## InP$_{0.8125}$As$_{0.1875}$/GaSb$_{0.8125}$As$_{0.1875}$ heterojunction on InP(001)
ML-HSE06 + SOC results
remark: this method failed a lab check
band offset CBM(GaAs$_{0.1875}$Sb$_{0.8125}$) − CBM(InAs$_{0.1875}$P$_{0.8125}$): 0.5 eV

## Th$_{2}$Cu [I4/mmm, tetragonal]
ML-r2SCAN+rVV10 results
ΔE$_{f}$: -0.1 eV per atom